Surrogate-model predictions

P-31m Ta2N(0001) on I4/mmm In(101) by estimated r2SCAN+rVV10 => work of separation 3.1 J/m²
P4/mcc NbTe4(110) on P63/mmc Ti2InN(10-10) by estimated r2SCAN+rVV10 => work of separation 1 J/m²
Y2SiO5(10-1) (C2/c)/InSe(0001) (P-6m2) by estimated r2SCAN+rVV10 => work of separation 0.3 J/m²
CdSe(100) (F-43m)/Mg2Ge(110) (Fm-3m) by estimated r2SCAN+rVV10 => work of separation 0.9 J/m²
Fm-3m HoAs(100) on I4/m Nb5Te4(110) by estimated r2SCAN+rVV10 => work of separation 0.7 J/m²
Ta2Ni(101) (I4/mcm)/Pt3Ge2(001) (Pnma) by estimated r2SCAN+rVV10 => work of separation 4.5 J/m²
MoSi2(101) (I4/mmm)/Sm(0001) (P63/mmc) by estimated r2SCAN+rVV10 => work of separation 3.5 J/m²
Pnma Ca2GeO4(100) on R-3 MgTiO3(01-12) by estimated r2SCAN+rVV10 => work of separation 0.8 J/m²